LiPbAt3 (space group P3m1) by ML-r2SCAN meta-GGA → mean lattice thermal conductivity with one isotope of each element at 300 K by the Boltzmann equation in r2SCAN 0.64 W/(m K)
CoAlTe (space group P2_13), temp. 300 K by ML-r2SCAN meta-GGA → isotopically pure lattice thermal conductivity 8.8 W/(m K)